Estimated by a model fitted to DFT

{"compound": "Cmcm ZrGe2(001) on a P-3m1 BaMg2Bi2(10-11) substrate", "method": "surrogate r2SCAN+rVV10", "remark": "this method failed a lab check: work of separation", "work of separation [J/m²]": 0.96}